Estimates for ideal, clean interfaces

We ran surrogate r2SCAN+rVV10 on the Td-WTe2(001)/monoclinic Y2SiO5(10-1) interface (remark: this method failed a lab check: work of separation) and found that its work of interfacial separation is 0.3 J/m2.

We ran surrogate r2SCAN+rVV10 on Fd-3m LuRh2(111) on Im-3m W(110) and found that its work of interfacial separation is 5.36 J/m2.

When Pnma TiSi(210) on Fd-3m YNi2(100) is calculated with surrogate r2SCAN+rVV10, the work of interfacial separation is 3.24 J/m2.

We ran surrogate r2SCAN+rVV10 on the monoclinic LaNbO4(110)/trigonal SrMg2N2(10-11) interface and found that its work of interfacial separation is 1.06 J/m2.

We ran surrogate r2SCAN+rVV10 on the rhombohedral LiPb(10-11)/monoclinic NbTe2(20-1) interface and found that its work of interfacial separation is 1.03 J/m2.

When the trigonal TiSe2(0001)/cubic CoSi2(110) interface is calculated with surrogate r2SCAN+rVV10, the work of interfacial separation is 1.02 J/m2.

We ran surrogate r2SCAN+rVV10 on a K(110) coating on ZnO(10−10) (remark: this method failed a lab check: a work of adhesion's change between two substrates) and found that its work of separation (WoS) is 0.78 J/m2.

When Ba(110) on B-ended TaB2(0001) (aluminium diboride structure) is calculated with surrogate r2SCAN+rVV10 (remark: this method has passed no lab check, and failed one on pairs that react), the work of separation (WoS) is 2.59 J/m2.

When P-31m Ta2N(0001) on P-4m2 CdZnTe2(001) [zincblende (100)] is calculated with surrogate r2SCAN+rVV10 (remark: this method failed a lab check: work of separation), the work of interfacial separation is 2.18 J/m2.

When a La(001) coating on CaO(001) is calculated with surrogate r2SCAN+rVV10 (remark: this method failed a lab check: a work of adhesion's change between two substrates), the work of separation (WoS) is 0.7 J/m2.

We ran surrogate r2SCAN+rVV10 on the perovskite Ti3AlC(100)/cubic LaMg(100) interface and found that its work of interfacial separation is 2.21 J/m2.

We ran surrogate r2SCAN+rVV10 on the orthorhombic Co2Si(100)/cubic SrO(100) interface (remark: this method failed a lab check: work of separation) and found that its work of interfacial separation is 1.93 J/m2.

We ran surrogate r2SCAN+rVV10 on the cubic CdSe(110)/tetragonal CdSiAs2(101) interface and found that its work of interfacial separation is 0.57 J/m2.

When I4/mmm WSi2(101) on I4/mmm Ba2HfS4(110) is calculated with surrogate r2SCAN+rVV10 (remark: this method failed a lab check: work of separation), the work of interfacial separation is 1.1 J/m2.

When the cubic HoTe(100)/bcc K(100) interface is calculated with surrogate r2SCAN+rVV10, the work of interfacial separation is 0.41 J/m2.

When I-42d CuGaS2(110) on R-3c Al2O3(0001) is calculated with surrogate r2SCAN+rVV10, the work of interfacial separation is 0.5 J/m2.